Estimates, from a fitted model

Columns: ML-estimated fundamental band gap [electronvolts]; ML-estimated bulk modulus [gigapascals]; ML-estimated thermal conductivity [W/m·K]; ML-estimated static relative permittivity; ML-estimated Debye temperature [kelvin]
B1 Ge1 is 1.3, 123, 35, 15.3, 577
Ge1 Mg4 S6 is 3.4, 53, 2.1, 9.6, 384
B8 O58 Si17 Sr12 is 7.3, 105, 2.3, 7.6, 574
SiON0.85H0.15Br is 4.5, 16.4, 2.7, 4.41, 229
Cd18SiSe15O5 is 1.8, 57, 1.8, 10.7, 189
Y13Mg6.3Sr0.7Se16O15 is 2.1, 79, 2.8, 15.1, 316
Cr1 Ge2 O6 Sr1 (C2/c, No. 15) is 2.8, 112, 3.6, 9.2, 461
Zn0.34Hg0.66Se is 0.56, 56, 0.9, 17.0, 173
Pd0.9Pt0.1Cl2 is 1.6, 19.1, 3.4, 5.8, 156
Ag3 Al3 C2 O8 is 3.6, 86, 2.2, 9.2, 383
TbTa1.75V5.25O19 is 2.5, 67, 2.7, 15.5, 363
Al0.12In0.88P is 1.7, 71, 12, 12.0, 314
Fe1 K2 S4 Si1 is 2.0, 29.3, 1.5, 8.2, 256
CsNa(AsSe4)2 is 1.9, 15.4, 0.65, 10.7, 153
BaYb0.72Sm0.28Co4O7 (P31c, No. 159) is 1.6, 110, 2.6, 14.3, 353
LiAl0.95Ga0.05S2 is 4.7, 49.1, 7.1, 6.8, 411
Cd9 Cs2 In10 Mg2 Te27 is 1.5, 23.0, 0.64, 11.0, 146
Ca1 Li1 O4 V1 is 3.6, 71, 3.9, 9.1, 484
O14 Pr1 Ta5 (Pmmn, No. 59) is 4.2, 197, 2.1, 44.6, 337
Eu1 O8 Ti1 V2 is 2.2, 102, 2.7, 17.0, 418
Cs0.7Rb0.3InS2 is 3.3, 23.6, 1.0, 8.8, 176
Zn0.72Hg0.28Se is 1.4, 60, 1.6, 11.7, 222
Lu0.12Pr0.88VO4 is 3.3, 113, 5.8, 11.9, 387
Sr2CaCl2O2 is 5.7, 60, 2.1, 10.7, 338
Ca1 Cd1 S4 Si1 is 3.6, 47.2, 1.3, 10.6, 293
Zn0.4Hg0.6Sc2Se4 is 1.1, 70, 1.4, 16.8, 221
Mn1 Pb1 S2 is 1.3, 49.0, 1.1, 39.9, 220
Sr2Sn0.1Ti0.9O3F2 is 3.4, 88, 1.9, 21.4, 386
Ag2 Cd1 Ge1 Pt1 Se6 is 1.2, 45.3, 0.51, 13.7, 177
Ag5 Rb1 Te3 (P4_2/mnm, No. 136) is 0.62, 35.2, 0.19, 15.5, 139
As1 Ba2 Gd1 Se5 is 1.8, 41.8, 0.62, 19.3, 198
Ge3 Mg1 Rb2 Se8 is 2.1, 19.7, 0.68, 9.1, 173